At the ML-HSE06 hybrid DFT level, C₁₈H₁₅InCl₃P in P1̄ shows an estimated band gap Eg of 4.3 eV.
According to ML-GW (G0W0@r²SCAN), Ba2RePo2Se2 in Pm has an estimated band gap Eg of 1.3 eV.
According to ML-HSE06 hybrid DFT, Ge₈In₁₅BiO₄₀ in Cm has an estimated band gap Eg of 2.5 eV.
According to ML-HSE06 hybrid DFT, Cr₃₇LiTe₃₆ in P3 has an estimated band gap Eg of 0.0 eV.
At the ML-GW (G0W0@r²SCAN) level, ScAg5Te4 in P2/c shows an estimated band gap Eg of 1.0 eV.
At the ML-GW (G0W0@HSE06) level, Bi17As2 in R3 shows an estimated band gap Eg of 0.3 eV.
At the ML-HSE06 hybrid DFT level, Ca3LuF9 in Pm-3m shows an estimated band gap Eg of 8.5 eV.
According to ML-HSE06+D3, ScK₂CsCl₆ in R3 has an estimated band gap Eg of 5.9 eV.
At the ML-GW (G0W0@r²SCAN) level, Al₂Sr₅Sb₆ in Pbam shows an estimated band gap Eg of 0.9 eV.
At the ML-evGW0 level, ReAlZnO₃N in P4̄m2 shows an estimated band gap Eg of 3.1 eV.
At the ML-HSE06 hybrid DFT level, HfBa₂OS₃ in Immm shows an estimated band gap Eg of 2.6 eV.
At the ML-HSE06 hybrid DFT level, BaRhF5 in P212121 shows an estimated band gap Eg of 3.9 eV.
At the ML-G0W0 with spin-orbit coupling level, CeSb₃Se₆ in Pmc2₁ shows an estimated band gap Eg of 0.9 eV.
At the ML-HSE06 hybrid DFT level, Bi₃Sn₃Fe₅C₈N₈ in Cc shows an estimated band gap Eg of 0.5 eV.
At the ML-HSE06 hybrid DFT level, Rb₃NaSe₄ in P2/c shows an estimated band gap Eg of 1.8 eV.
According to ML-HSE06 hybrid DFT, MoTaScO₆ in P4₂nm has an estimated band gap Eg of 1.7 eV.